Crystal, Space group, Case, Method, Remark, Result
monoclinic CrCl₂F, C2/m, -, ML-r2SCAN and r2SCAN+rVV10, -, highest polar longitudinal frequency 555 cm-1
monoclinic Sn₅Te₆, C2/m, -, ML-r2SCAN+rVV10, -, Poisson ratio 0.313
monoclinic DyAg₂O₄, C2/c, -, ML-r²SCAN, -, longitudinal sound speed 5.16 km/s
tetragonal SrBi₂MoO₉, P4₂/mnm, -, ML-r²SCAN, -, zero point energy 60.3 meV/atom
PtBi₂/AlGaN₂(0001) contact, -, -, ML-r2SCAN with HSE06 band edges, this method failed a lab check, hole barrier 2.68 eV
orthorhombic Lu₂ZrO₅ (130) surface, Cmcm, -, ML-r2SCAN+rVV10, -, tensile surface stress averaged over directions 1.57 N/m
Ra3Sr3Bi2N2, P63/mmc, at 300 K, ML-r2SCAN+rVV10, -, four phonon percent of heat carrying phonons scattering 16.5
rhombohedral Li₄La₃BiS₈, R3̄m, -, ML-r2SCAN+rVV10, -, hole mass (in the ab plane) 1.21 m_e
triclinic Rb₂NaLiPt₂S₄, P1, -, ML-r2SCAN+rVV10 shifted to the HSE06 gap, -, onset of direct absorption at 10 per μm 3.19 eV
Cs2UI2Cl4, I4/mmm, -, ML-r2SCAN+U, -, hole density of states mass 7.6 m_e
Pt5Ga3, Pmma, -, ML-r²SCAN, -, states at Fermi level 0.278 per eV per atom
rhombohedral SrZrN₂(101̄4)/thortveitite-type Lu₂Si₂O₇(110) stack, -, -, ML-r2SCAN+rVV10, -, shortest distance across 2.23 Å